a-Al2O3/crystalline TaPdN2 interface, with 4.5 interfacial O atoms per nm² by ML-DFT (r2SCAN) (remark: a learned potential made the glass) => unrelaxed work of separation 3.23 J m-2